Machine-learning estimates, not calculations

| compound | functional | remark | interface separation energy [J/m^2] |
|---|---|---|---|
| BaAg5(11-21) deposited on YPt2(110) | ML-r²SCAN+rVV10 | - | 2.3 |
| Pd(110) deposited on Si(110) | ML-r²SCAN+rVV10 | this method failed a lab check: work of separation | 4.8 |